Estimated by a model fitted to DFT

According to ML-predicted r²SCAN+rVV10, rhombohedral ZrCl2 (0001) on InSe (0001) (P-6m2) has an ideal work of separation (W_sep) of 0.22 J/m².
At the ML-predicted r²SCAN+rVV10 level, P-3m1 Ta2C(0001) on P63/mmc TaS2(0001) shows an ideal work of separation (W_sep) of 2.84 J/m².
At the ML-predicted r²SCAN+rVV10 level, C15 NdMg2 (111) on cubic NiAl (111) shows an ideal work of separation (W_sep) of 3.1 J/m².
At the ML-predicted r²SCAN+rVV10 level, P63/m Ti3Se4(10-10) on Fm-3m Rh(100) shows an ideal work of separation (W_sep) of 2.49 J/m².